Estimated by a model fitted to DFT

ML-predicted HSE06 predicts that Se replacing an O atom beside a Lu_Hf substitution in monoclinic HfO2 (space group P21/c) has a binding energy (positive if they attract) (Lu_Hf(-1) + Se_O(+4) → Lu_Hf–Se_O(+3)) of 1.29 eV.